ML estimates for possibly hypothetical materials (not calculations):

Calculations on AgMg(110) on a ZnF2(100) substrate with ML-r2SCAN+rVV10 with HSE06 band edges yield an electron Schottky barrier of 0.68 eV. Calculations on rhombohedral SrNiF6(11-20) covered by orthorhombic Ni2Si(101) with ML-r2SCAN+rVV10 (remark: this method failed a lab check) yield a work of separation of 2.10 J m⁻². Calculations on amorphous Si81Ca14Pb5 oxynitride with 12% N with ML-r²SCAN (remark: a learned potential made the glass) yield a DC dielectric constant of 6.31. Calculations on BaF4Pd (I4/mcm) with ML-HSE yield a high-frequency dielectric constant ε∞ of 2.41.